These calculated values have been blurred a little, so none is exact.

The approximate DFT-r2SCAN value of the Arrhenius activation energy for diffusion for Si migration by the vacancy mechanism in Ir (Fm-3m, fcc, on Ir's site, paired with a vacancy of Ir) is about 3.08 eV.
Within the approximate DFT-r2SCAN approximation, the Arrhenius activation energy for diffusion for the silver–vacancy pair moving on the tungsten sublattice in bcc tungsten (Im-3m) takes the value about 5.15 eV.
Our approximate DFT-r2SCAN estimate of the Arrhenius activation energy for diffusion for Mn migration by the vacancy mechanism in Nb (Im-3m, bcc, on Nb's site, paired with a vacancy of Nb) is 3.81 eV.
Approximate DFT-r2SCAN | the tantalum–vacancy pair moving on the ruthenium sublattice in hcp ruthenium (P63/mmc) | Arrhenius activation energy for diffusion | about 5.86 eV
Based on approximate DFT-r2SCAN, the Arrhenius activation energy for diffusion for the gold–vacancy pair moving on the iridium sublattice in fcc iridium (Fm-3m) is estimated at 4.1 eV.
Method: approximate DFT-r2SCAN; property: Arrhenius activation energy for diffusion; structure: the magnesium–vacancy pair moving on the silver sublattice in fcc silver (Fm-3m); value: 1.4 eV.
When the molybdenum–vacancy pair moving on the ruthenium sublattice in hcp ruthenium (P63/mmc) is treated with approximate DFT-r2SCAN, the Arrhenius activation energy for diffusion is 5.11 eV.
What does approximate DFT-r2SCAN give for the Arrhenius activation energy for diffusion of the magnesium–vacancy pair moving on the copper sublattice in fcc copper (Fm-3m)? 2.14 eV.
For the germanium–vacancy pair moving on the aluminum sublattice in fcc aluminum (Fm-3m), the Arrhenius activation energy for diffusion at the approximate DFT-r2SCAN level of theory is about 1.6 eV.
